Estimates, from a fitted model

Columns: ML-estimated band gap [eV]; ML-estimated highest optical mode frequency [cm⁻¹]; ML-estimated thermal conductivity [W/(m K)]; ML-estimated bulk modulus [GPa]
Na₃SeO₃F is 5.39 793 1.6 36
NaBa₂S₅O₃ is 2.58 798 1.2 31
ZnBa₂Ge₂S₇ is 3.25 468 1.2 42
CsPt₀.₇W₁.₃O₆ [Fd3̄m, cubic] is 2.23 951 1.8 90
Zn₂.₆₆Cd₀.₃₄P₂ is 1.22 336 2.4 71
F₃LiZn is 7.84 546 3.6 79
CeOs₄P₁₁.₉₂Sb₀.₀₈ is 0.26 517 10 180
Tl2Gd4Cu4Se9 is 1.30 206 0.8 49